Properties predicted by machine learning for possibly hypothetical materials (not first-principles results)

Cu(111) (Fm-3m) grown on InP(110) (F-43m); ML-r²SCAN+rVV10; interfacial dipole 0.45 eV